Machine-learned estimates follow: all values approximate what the named method would give, and none is a calculation or measurement. Some random noise has been added.

Checked the surrogate HSE06 neutral complex binding energy for germanium containing the Mo-on-Ge substitution and one Au atom in an interstitial position as nearest neighbours and got 1.31 eV.
[surrogate HSE06] The defect-pair binding energy for silicon with Cd substituting for Si sitting right next to Y at a site normally held by Si (remark: all defects neutral) is 1.5 eV.
Entry for one H atom in an interstitial position paired with Sb substituting for Ti at nearest-neighbour distance in rutile TiO2 (remark: all defects neutral): surrogate HSE06 defect-defect binding energy = about 0.7 eV.
In the surrogate r2SCAN description of Te on a host lattice site in the interfacial region of HfB2/Si(001) (remark: an idealized interface), the segregation energy (minimum dopant energy over interface sites minus its energy within the semiconductor) is -2.2 eV.
The defect binding energy (pair and separate parts all uncharged, positive means bound) obtained with surrogate HSE06 for Si with the Cu_Si substitutional defect sitting right next to Be at a site normally held by Si is 1.1 eV.
In this work, the defect-pair binding energy for Cd occupying one Ge site as a nearest neighbour of Bi on the Ge sublattice in SiGe (F-43m) (remark: all defects neutral) at the surrogate HSE06 level is about 0.9 eV.
Applied to the W_i defect and an interstitial Mo atom in adjacent positions in the orthorhombic Si2N2O lattice, surrogate HSE06 gives the binding energy (drop in energy from two distant neutral defects to one neutral pair) as about 2.8 eV.
We report the surrogate HSE06 interstitial trapping energy for an extra Ta atom between lattice sites trapped by a complex of one vacancy and four P on adjoining lattice sites in Ge (remark: all defects neutral) as 3.14 eV.
Within surrogate HSE06, the pair stabilization energy (energy saved by combining two neutral defects into a neutral complex) for Cr at an interstitial site adjacent to one Ta atom in an interstitial position in Ge (Fd-3m) comes to about 1.9 eV.
Result for a complex of Au substituting for In and the Li interstitial at nearest-neighbour separation in bixbyite In2O3, surrogate HSE06 level, binding energy (separated minus paired, all defects neutral): 1.86 eV.
Based on surrogate HSE06, the binding energy (energy released when two neutral defects form a neutral pair) for the Ta interstitial and a single Bi atom replacing O side by side in cuprite Cu2O is estimated at 1.0 eV.
For a system consisting of Sb on the S sublattice immediately neighbouring substitutional Si on the S site in monolayer WS2, the surrogate HSE06 pair binding energy (energy of the isolated neutral defects minus that of the neutral pair) is about 1.2 eV.
